A fitted model's guesses for materials that may not exist (not simulated directly)

The (001) surface of MgCd$_2$Ge$_3$Te$_6$ (space group P2$_1$) (from the bulk band edges) was studied in ML-HSE06, where its electron affinity equals 3.73 eV.
La$_3$PS$_6$ (space group Cmc2$_1$) was studied in ML-r²SCAN+rVV10 and r²SCAN, where its largest longitudinal e equals 0.31 C/m².
K3NiF5 (space group Cmcm) was studied in ML-r²SCAN+SOC, where its conduction spin splitting equals 0.0 meV.
Sr3Lu2O5S (space group P4/mmm) was studied in ML-r²SCAN shifted to the HSE06 gap, where its refractive index at 589 nm (across c) equals 2.03.